Surrogate-model predictions

{"compound": "P63/mcm Ta5N6(0001) on Pm-3m Sc3InN(100)", "method": "ML-r2SCAN+rVV10", "interfacial work of separation [J/m2]": 2.19}
{"compound": "Pd2Si(11-21) (P-62m)/Ta5Si3(101) (I4/mcm) interface", "method": "ML-r2SCAN+rVV10", "interfacial work of separation [J/m2]": 3.82}
{"compound": "Ir(100) (Fm-3m)/RbSmS2(0001) (R-3m) interface", "method": "ML-r2SCAN+rVV10", "remark": "this method failed a lab check: work of separation", "interfacial work of separation [J/m2]": 0.5}
{"compound": "WSi2(110) (I4/mmm)/Cu2CdSiSe4(010) (Pmn21) interface", "method": "ML-r2SCAN+rVV10", "remark": "this method failed a lab check: work of separation", "interfacial work of separation [J/m2]": 1.24}
{"compound": "ZnGeP2(101) (I-42d)/AlInN2(100) (Pmc21) [wurtzite (11-20)] interface", "method": "ML-r2SCAN+rVV10", "interfacial work of separation [J/m2]": 1.28}
{"compound": "YbHg(100) (Pm-3m)/YGe3(021) (Cmcm) interface", "method": "ML-r2SCAN+rVV10", "interfacial work of separation [J/m2]": 2.32}
{"compound": "PtCoO2(01-12) (R-3m)/ZrTe3(001) (P21/m) interface", "method": "ML-r2SCAN+rVV10", "interfacial work of separation [J/m2]": 0.87}
{"compound": "PdCu3(110) (Pm-3m)/La2O2S(0001) (P-3m1) interface", "method": "ML-r2SCAN+rVV10", "remark": "this method failed a lab check: work of separation", "interfacial work of separation [J/m2]": 1.37}
{"compound": "Cu3Au(100) (Pm-3m)/Bi2TeO6(010) (Cmce) interface", "method": "ML-r2SCAN+rVV10", "remark": "this method failed a lab check: work of separation", "interfacial work of separation [J/m2]": 1.97}
{"compound": "CdSe(11-20) (P63mc)/Sc4C3(100) (I-43d) interface", "method": "ML-r2SCAN+rVV10", "interfacial work of separation [J/m2]": 1.56}
{"compound": "ScAl3(110) (Pm-3m)/CdSiAs2(101) (I-42d) interface", "method": "ML-r2SCAN+rVV10", "remark": "this method failed a lab check: work of separation", "interfacial work of separation [J/m2]": 1.36}
{"compound": "Na(110) on TaSi2(11−21) (C40 structure)", "method": "ML-r2SCAN+rVV10", "remark": "this method has passed no lab check, and failed one on pairs that react", "interfacial work of separation [J/m2]": 1.29}
{"compound": "InAs(111)A (F-43m)/Cr2O3(0001) (R-3c) interface", "method": "ML-r2SCAN+rVV10", "interfacial work of separation [J/m2]": 0.98}
{"compound": "InTe(110) (Fm-3m)/Rh2O3(100) (Pbcn) interface", "method": "ML-r2SCAN+rVV10", "remark": "this method failed a lab check: work of separation", "interfacial work of separation [J/m2]": 1.5}
{"compound": "LaRh2(111) (Fd-3m)/Cu2O(111) (Pn-3m) interface", "method": "ML-r2SCAN+rVV10", "remark": "this method failed a lab check: work of separation", "interfacial work of separation [J/m2]": 2.29}
{"compound": "LuTaO4(010) (P2/c)/Te(10-10) (P3121) interface", "method": "ML-r2SCAN+rVV10", "interfacial work of separation [J/m2]": 0.24}
{"compound": "Mo3Ge(100) (Pm-3n)/K2SnCl6(100) (Fm-3m) interface", "method": "ML-r2SCAN+rVV10", "remark": "this method failed a lab check: work of separation", "interfacial work of separation [J/m2]": 1.3}
{"compound": "Rh2S3(010) (Pbcn)/KI(110) (Fm-3m) interface", "method": "ML-r2SCAN+rVV10", "interfacial work of separation [J/m2]": 0.37}
{"compound": "Pn-3m Ag2O(110) on Pm-3m SrTiO3(110)", "method": "ML-r2SCAN+rVV10", "interfacial work of separation [J/m2]": 0.89}
{"compound": "GaSb(110) (F-43m)/Cu2HgSiTe4(110) (I-42m) interface", "method": "ML-r2SCAN+rVV10", "interfacial work of separation [J/m2]": 0.71}
{"compound": "Sn(110) (I41/amd)/Sr(0001) (P63/mmc) interface", "method": "ML-r2SCAN+rVV10", "interfacial work of separation [J/m2]": 1.82}
{"compound": "Yb3Si5(10-11) (P-62m)/CdBr2(0001) (P63mc) interface", "method": "ML-r2SCAN+rVV10", "remark": "this method failed a lab check: work of separation", "interfacial work of separation [J/m2]": 0.54}
{"compound": "TaRu(110) (P4/mmm)/AgAlS2(110) (I-42d) interface", "method": "ML-r2SCAN+rVV10", "remark": "this method failed a lab check: work of separation", "interfacial work of separation [J/m2]": 2.06}
{"compound": "Pt(001)/Ga2O3(100) (β-gallia structure) interface", "method": "ML-r2SCAN+rVV10", "remark": "this method failed a lab check: a work of adhesion's change between two substrates", "interfacial work of separation [J/m2]": 0.93}